Estimated by a model fitted to DFT

According to surrogate HSE06, Br on N's site next to Sb on Ga's site in wurtzite GaN (P63mc) has a binding energy (positive if they attract) (Br_N(0) + Sb_Ga(+2) + e⁻ → Br_N–Sb_Ga(+1)) of 0.43 eV.
According to ML-HSE06, a pair made of a Ta substitutional on Zn and an In substitutional on Zn (Ta_Zn–In_Zn) in wurtzite ZnO (remark: shallow levels aren't counted) has a transition level above valence band (+3/+2) of 1.72 eV.
At the surrogate HSE06 level, Ga on B's site next to Sc on B's site in h-BN (P63/mmc) shows a binding energy (positive if they attract) (Fermi level at the valence band's top) of 0.46 eV.
According to ML-estimated HSE06, a pair made of a Hf substitutional on Si and a B substitutional on Si (Hf_Si–B_Si) in α-quartz SiO2 (P3_221, #154) (remark: shallow levels aren't counted) has a transition level above valence band (+1/0) of 0.33 eV.
According to estimated HSE06, Mn migration by the interstitial mechanism in HfZrO4 (Pc) (ordered ferroelectric, charge +2) has a migration barrier of 2.38 eV.
At the ML-predicted HSE06 level, a pair made of a Sr substitutional on In and a Sc substitutional on In (Sr_In–Sc_In) in InGaZnO4 (P2/m, #10) (ordered arrangement of the alloy atoms) (remark: shallow levels aren't counted) shows a transition level above valence band (+1/0) of 0.22 eV.
According to surrogate HSE06, a pair made of a W substitutional on Ga and an I substitutional on O (W_Ga–I_O) in beta-Ga2O3 (C2/m, #12) has a binding energy (positive if they attract) (Fermi level at the host's own trapped hole's level) of -1.87 eV.
At the ML-predicted HSE06 level, a pair made of a Ti substitutional on In and a N substitutional on O (Ti_In–N_O) in bixbyite In2O3 shows a binding energy (positive if they attract) (Fermi level at the conduction band's bottom) of 0.55 eV.
According to ML-estimated HSE06, a pair made of the vanadium interstitial and a C substitutional on P in zinc-blende GaP (remark: shallow levels aren't counted) has a transition level above valence band (+1/0) of 1.08 eV.
At the ML-estimated HSE06 level, a pair made of the C interstitial and an O vacancy (C_i–V_O) in argutite (GeO2) shows a binding energy (positive if they attract) (v_O(+1) + C_i(+1) → v_O–C_i(+2)) of 1.87 eV.
According to estimated HSE06, C on Zr's site next to Ga on Zr's site in monoclinic ZrO2 (P21/c) has a binding energy (positive if they attract) (C_Zr(0) + Ga_Zr(-1) → C_Zr–Ga_Zr(-1)) of 0.67 eV.
At the ML-predicted HSE06 level, a pair made of a Ti substitutional on Sc and an As substitutional on O (Ti_Sc–As_O) in cubic Sc2O3 shows a binding energy (positive if they attract) (As_O(-1) + Ti_Sc(+1) → As_O–Ti_Sc(0)) of 1.15 eV.